crystal  space group  method  imaginary part of the dielectric constant due to interband transitions at 5 eV
Ca6NaNi  R-3m  ML-DFT-r2SCAN  1.73
GdTa6Al6Ir2  I4/mmm  ML-DFT-r2SCAN  10.4
Mg4BiSbPtAu4  C2/m  ML-DFT-r2SCAN  5.41
Co6GaB2  Immm  ML-DFT-r2SCAN  8.04
Sc5MgN6  C2/m  ML-DFT-r2SCAN  4.65
Sm2Ru  Pmmm  ML-DFT-r2SCAN  6.50
Sr2Au4GaCa3  P-4m2  ML-DFT-r2SCAN  4.98
Ti5PdIr4  R3  ML-DFT-r2SCAN  13.8
Ag5Ga2Sn  Immm  ML-DFT-r2SCAN  3.65
SrGa2Pt9  P-6m2  ML-DFT-r2SCAN  6.15
Zr2Nb3Al2V3Ru6  Pca21  ML-DFT-r2SCAN  13.2
ScCoNiGa  F-43m  ML-DFT-r2SCAN  11.0
Sc3MoRu4  P4/mmm  ML-DFT-r2SCAN  13.8
Zr6Pd5In  Immm  ML-DFT-r2SCAN  11.0
TiAl4TeRu6  P4/mmm  ML-DFT-r2SCAN  9.1
BaPd3In2  P6mm  ML-DFT-r2SCAN  5.23